Estimated by a model fitted to DFT

| compound | symmetry | case | functional | remark | result |
|---|---|---|---|---|---|
| monoclinic O2Zr | - | diffusion of interstitial vanadium, q = +5 | ML-DFT (r2SCAN) | - | migration barrier 2 eV |
| ZnS | F-43m | Hf migration by the interstitial mechanism, zinc-blende, charge 0 | ML-estimated HSE06 | - | migration barrier 1.26 eV |
| monoclinic Ga2O3 | - | interstitial Co next to interstitial Ni | ML-HSE06 | shallow levels aren't counted | +4/+3 level relative to the VBM 1.8 eV |
| α-quartz SiO2 | - | complex of the Re_Si substitutional defect and the F_O substitutional defect at nearest-neighbour separation | ML-HSE06 | shallow levels aren't counted | (+3/+2) level measured from the valence band maximum 0.96 eV |
| hexagonal BN | - | 1NN complex of Be substituting for B with Hf on the B sublattice | ML-HSE06 | - | binding energy of the -1 complex 0.41 eV |
| 3C-SiC | - | substitutional Sn on the C site and substitutional Cl on the C site side by side | surrogate HSE06 | shallow levels aren't counted | ε(+3/+2) referenced to the valence band edge 1.38 eV |
| zinc-blende GaP | - | 1NN complex of Nb substituting for Ga with Ta occupying one Ga site | ML-predicted HSE06 | - | binding energy of the +1 complex 0.35 eV |
| ceria (CeO2) | Fm-3m | Ce vacancy beside P at an O site | estimated HSE06 | - | pair binding energy at total charge -1 4.31 eV |
| wurtzite AlN | - | one Ca atom in place of a host Al atom immediately neighbouring the Fe_Al substitutional defect | surrogate HSE06 | - | stabilization energy of the pair in Ca_Al(+1) + Fe_Al(0) → Ca_Al–Fe_Al(+1) 0.44 eV |
| zircon, ZrSiO4 | - | S atom at an interstitial site, q = -2 | ML-HSE06 | - | migration barrier 0.34 eV |
| MgO | Fm-3m | complex of Zn on the Mg sublattice and one Mn atom in place of a host Mg atom at nearest-neighbour separation | ML-predicted HSE06 | - | binding energy (positive if they attract) (Mn_Mg(+2) + Zn_Mg(0) → Mn_Mg–Zn_Mg(+2)) 0.23 eV |
| crystalline InGaZnO4, with Ga and Zn ordered in rows | - | complex of substitutional Al on the Ga sublattice and Mn substituting for Zn | surrogate HSE06 | shallow levels aren't counted | ε(+2/+1) − E_V 0.46 eV |